These calculated values have been blurred a little, so none is exact.

The approximate r2SCAN functional places the migration barrier in all three dimensions for migration of the nitrogen interstitial in bixbyite In2O3 (3+ charge state) at 1.27 eV.
With approximate r2SCAN, the energy of vacancy formation for migration of the Ga_{Ag}–V_{Ag} pair in Ag is about 0.33 eV.
This section concerns arsenic replacing silicon at site 2 (surrounded by 1 Ti and 4 Si) in atomic plane 2 of sample 7 of an amorphous Ti0.50Si0.50 contact on silicon, whose segregation energy relative to the bulk in approximate HSE06 (VASP, unrelaxed, k points: 2) is -0.8 eV.
Within the approximate r2SCAN (VASP, unrelaxed) approximation, the electron injection barrier shift for interstitial P in the amorphous film of an a-Ti0.50(Si,Ge)0.50/Si0.5Ge0.5 contact (site 1, 1 Ti, 2 Ge and 4 Si neighbors, sample 14) takes the value about 0.1 eV.
For migration of the Zn_{Ni}–V_{Ni} pair in orthorhombic NiSi, approximate r2SCAN gives the upper limit of the migration energy for three-dimensional diffusion as about 2.6 eV.
Property: rigid work of separation; system: monolayer α-In2Se3 (octahedral In down) on Pb(111); approximate r2SCAN+rVV10 value: 0.70 J/m2.
Method: approximate HSE06; property: energy at the top of the highest solute-atom jump; structure: Sn migration by the vacancy mechanism in SiC (P63mc, 4H, on Si's site, paired with a vacancy of Si, charge 0, unpaired electrons: 2); value: about 5.27 eV.
For Zr migration by the vacancy mechanism in Ag (Fm-3m, fcc, on Ag's site, paired with a vacancy of Ag), we find the approximate r2SCAN Arrhenius activation energy for diffusion to be 1.9 eV.
The approximate r2SCAN with HSE06 band edges prediction for the Schottky barrier height for electrons of the V3Ge/Ge(001) interface is about 0.77 eV.
The approximate HSE06 number for the association energy (neutral pair from neutral constituents, isolated defects minus complex) of the V_{Zn}–Cl_{Te} center in Te1 Zn1 is 2.66 eV.
System: Cd in place of Al or Ga at the interface of AlAs on GaAs(001) (1.56×10¹⁴ per cm²); functional: approximate r2SCAN; energy to transfer the dopant from the GaAs interior to the interface: about 0.0 eV.
Q: What is the approximate r2SCAN (VASP, unrelaxed) segregation energy relative to the bulk for Al for Si in plane 2 (site 3, with 4 Si as neighbours) at a contact of amorphous Ti0.33Si0.67 on Si, sample 1? A: about -0.4 eV.
